Neither calculated nor measured, every value below is a machine-learned model's estimate of what the named method would find. Some random noise has been added.

Q: What is the surrogate r2SCAN interfacial dopant segregation energy for Sc3RuC4 on Si(110) with a single Pd interstitial at the interface (remark: an idealized interface)? A: -2.1 eV.
The surrogate r2SCAN functional places the dopant segregation energy (best interface site relative to the semiconductor interior, negative if the interface is preferred) for a single Hf interstitial at the interface of Si(111) with an overlayer of CoSi2 (remark: an idealized interface) at -1.8 eV.
For reference, the surrogate r2SCAN interfacial segregation energy for the Pt/Ge(001) heterointerface hosting substitutional C on the Ge site (remark: an idealized interface) is -1.1 eV.
Entry for amorphous Ta0.8Zr0.2O2.4 on SiGe3(001) with N on the Si sublattice at the interface (remark: an idealized interface; a learned potential made the glass): surrogate r2SCAN segregation energy per dopant atom = -1.6 eV.
[surrogate r2SCAN] The best-site segregation energy (interface minus semiconductor interior) for a substitutional Se atom at the interface of Si(110) with an overlayer of Hf5Ge3 (Mn5Si3 type) (remark: an idealized interface) is about -2.6 eV.
Checked the surrogate r2SCAN bulk-to-interface segregation energy for the HfC/SiGe(001) interface with the B interstitial (remark: an idealized interface) and got -3.7 eV.
For the energy of segregation (dopant at the optimal interface site minus dopant in the semiconductor) of the Y2Au/Si(001) interface with one Ga atom in place of a host Si atom (remark: an idealized interface), surrogate r2SCAN yields about -1.1 eV.
The surrogate r2SCAN data give the best-site segregation energy for amorphous Al0.6Ti0.4O1.7 on Si(001) with the O_i defect at the interface (remark: an idealized interface; a learned potential made the glass) as -1.3 eV.
The surrogate r2SCAN bulk-to-interface segregation energy for the Zn_Si substitutional defect at the interface that SiGe(001) forms with ScGe (CrB type) (remark: an idealized interface) is -1.8 eV.
Going by surrogate r2SCAN, the dopant segregation energy (best interface site relative to the semiconductor interior, negative if the interface is preferred) for an interstitial Al atom at an interface site in the Pb/SiGe(110) stack (remark: an idealized interface) should be -2.6 eV.
Within the surrogate r2SCAN approximation, the interfacial segregation energy for Mg at a site normally held by Ge at the interface between Hf2Au (relaxed from COD 1510176) and Ge(110) (remark: an idealized interface) takes the value -1.9 eV.
The value we adopt for the surrogate r2SCAN segregation energy per dopant atom of substitutional B on the Si site at the interface of Si(001) with an overlayer of amorphous Y2O3 (remark: an idealized interface; a learned potential made the glass) is -0.6 eV.
The surrogate r2SCAN data give the best-site segregation energy (interface minus semiconductor interior) for the Zr_i defect at the junction of Pd and Si(111) (remark: an idealized interface) as about -2.14 eV.
